## Ni6RhZn2 (C2/m)
ML-DFT-r2SCAN results
incompressibility: 197 GPa

## C2H5O6P (P21/c)
ML-DFT-HSE06 results
predicted band gap: 7.01 eV

## TlAu31S16 (R-3m)
ML-HSE06+D3 results
E_form: -0.12 eV/atom

## BaP3 (C2/m), Se(P), in the growth limit that most favours this defect
ML-r²SCAN+rVV10 with HSE06 band edges results
remark: further charges may be stable
defect formation enthalpy with the Fermi energy at midgap: 1.51 eV